Machine-learning estimates, not calculations

Q: What does surrogate r2SCAN+rVV10 give for Pnma IrGe(001) on C2/m Y2Si2O7(110) (remark: this method failed a lab check: work of separation)?
A: The interfacial work of separation is 1.09 J/m^2.

Task: estimate the surrogate r2SCAN+rVV10 result for the TiB (101)–Ca (001) interface (remark: this method has passed no lab check, and failed one on pairs that react).
Answer: interfacial work of separation 2.23 J/m^2

Task: estimate the surrogate r2SCAN+rVV10 result for Ti3O (0001) [P-31c]/AlSb (100) [F-43m] (remark: this method failed a lab check: work of separation).
Answer: interfacial work of separation 2.8 J/m^2

Q: What does surrogate r2SCAN+rVV10 give for Fm-3m CaF2(110) on Cmcm La3TaO7(001)?
A: The interfacial work of separation is 1.71 J/m^2.

Q: What does surrogate r2SCAN+rVV10 give for Mo3Si (110) [Pm-3n]/Ag (110) [Fm-3m]?
A: The interfacial work of separation is 3.3 J/m^2.

Task: estimate the surrogate r2SCAN+rVV10 result for P21/c NdS2(100) on Pbam Ca2SnO4(010).
Answer: interfacial work of separation 1.18 J/m^2

Q: What does surrogate r2SCAN+rVV10 give for Al3Sc(111) on SrMoO4(001) (scheelite structure) (remark: this method failed a lab check: a work of adhesion's change between two substrates)?
A: The interfacial work of separation is 0.9 J/m^2.

Task: estimate the surrogate r2SCAN+rVV10 result for Co2MnGa (100) [Fm-3m]/PtIn2 (111) [Fm-3m].
Answer: interfacial work of separation 2.55 J/m^2